Estimates from a network trained on simulations for known or invented materials (not simulated directly):

According to ML-r2SCAN on a learned potential's paths, Na migration by the interstitial mechanism in Na3NbO4 (C2/c) (charge: 1, path: the easiest) has a diffusion barrier of 0.24 eV.